Surrogate-model predictions

{"compound": "trigonal SiO2 (01-11) with a L12 Ni3Si (110) overlayer", "method": "estimated r2SCAN+rVV10", "remark": "this method failed a lab check: work of separation", "separation work [J/m^2]": 2.19}
{"compound": "P21/c LaTaO4(001) on P3121 GeO2(10-10)", "method": "estimated r2SCAN+rVV10", "separation work [J/m^2]": 1.96}